Surrogate-model predictions

We ran surrogate r2SCAN+rVV10 on perovskite LaRhO3(001) with a cubic GaAs(110) overlayer and found that its work of separation is 1.81 J/m².

When cubic AlAs(110) with a trigonal Pr2O2S(0001) overlayer is calculated with surrogate r2SCAN+rVV10, the work of separation is 0.87 J/m².

We ran surrogate r2SCAN+rVV10 on chalcopyrite AgAlTe2(110) with a tetragonal SrGa4(101) overlayer (remark: this method failed a lab check: work of separation) and found that its work of separation is 1.04 J/m².

We ran surrogate r2SCAN+rVV10 on orthorhombic MgSiN2(100) with a cementite-type Cr3C(001) overlayer (remark: this method failed a lab check: work of separation) and found that its work of separation is 3.85 J/m².

We ran surrogate r2SCAN+rVV10 on wurtz-kesterite Ag2ZnSiS4(010) with a hexagonal MnTe(10-10) overlayer and found that its work of separation is 0.48 J/m².

When tetragonal Sr2TiO4(001) with a chalcopyrite CuInTe2(001) overlayer is calculated with surrogate r2SCAN+rVV10, the work of separation is 0.39 J/m².

When orthorhombic Fe3C(010) with a hexagonal BaAg5(0001) overlayer is calculated with surrogate r2SCAN+rVV10, the work of separation is 2.49 J/m².

When Pb(001) on a TaN-terminated TaN(10−11) (tungsten carbide structure) substrate is calculated with surrogate r2SCAN+rVV10 (remark: this method has passed no lab check, and failed one on pairs that react), the work of separation is 1.59 J/m².